Estimates for ideal, clean interfaces

## V2B3(111)/Cu(110) stack
estimated r2SCAN+rVV10 results
work of separation: 3.4 J/m²

## V3S(110)/P(010) stack
estimated r2SCAN+rVV10 results
remark: this method failed a lab check: work of separation
work of separation: 1.9 J/m²

## P63/mcm Zr5Al3C(10-10) on Cmcm Sr3Sn2O7(100)
estimated r2SCAN+rVV10 results
remark: this method failed a lab check: work of separation
work of separation: 1.3 J/m²

## VB(001)/ThIr5(11-21) stack
estimated r2SCAN+rVV10 results
work of separation: 5.5 J/m²

## Fd-3m TiW(100) [bcc (100)] on Fm-3m ZrC(100)
estimated r2SCAN+rVV10 results
work of separation: 3.2 J/m²

## TaTe2(20-1)/TiAl3(112) stack
estimated r2SCAN+rVV10 results
work of separation: 0.9 J/m²

## P63/mmc Ti3Al(0001) on F-43m GaAs(110)
estimated r2SCAN+rVV10 results
remark: this method failed a lab check: work of separation
work of separation: 2.4 J/m²

## HfC(110)–Sr(001) interface
estimated r2SCAN+rVV10 results
remark: this method has passed no lab check, and failed one on pairs that react
work of separation: 2.4 J/m²